Formula, Theory, Remark, Elastic modulus [GPa]
"a-Co-Sc (18 at.% Sc, balance Co)", ML-r2SCAN meta-GGA, a learned potential made the glass; the modulus is about 15% above a fully relaxed glass's, 124
amorphous Zr68Hf16La9Ti7 oxide, ML-r²SCAN+rVV10, a learned potential made the glass, 133
"non-crystalline SrBAlON (20 at.% Sr, 17.5 at.% B, 12.5 at.% Al, 20 at.% O and 30 at.% N)", ML-r²SCAN+rVV10, a learned potential made the glass, 69
amorphous Si74Ti26 oxynitride with 50% N, ML-r²SCAN+rVV10, a learned potential made the glass, 148
"non-crystalline AlSrBON (25.6 at.% Al, 13.9 at.% Sr, 3.9 at.% B, 53.8 at.% O and 2.8 at.% N)", ML-r²SCAN+rVV10, a learned potential made the glass, 83
"non-crystalline S-Ge-Se (35 at.% Ge and 6 at.% Se, balance S)", ML-r²SCAN+rVV10, a learned potential made the glass, 17
amorphous Ag15Sb64S21, ML-r²SCAN+rVV10, a learned potential made the glass, 35
non-crystalline SiB₀.₅₁₅ (density 2.300 g/cm³), ML-r²SCAN+rVV10, a learned potential made the glass, 135
"non-crystalline Si-Te-Ge (31 at.% Te and 21 at.% Ge, balance Si)", ML-r²SCAN+rVV10, a learned potential made the glass, 52
amorphous Si72S28, ML-r²SCAN+rVV10, a learned potential made the glass, 63
"non-crystalline Si₀.₆₄₄C₀.₂₁₁N₀.₁₄₄:H (10 at.% H, density 2.603 g/cm³)", ML-r²SCAN+rVV10, a learned potential made the glass, 178
"non-crystalline Zr-Si-N (29 at.% Si and 3 at.% N, balance Zr, density 2.682 g/cm³)", ML-r²SCAN+rVV10, a learned potential made the glass, 140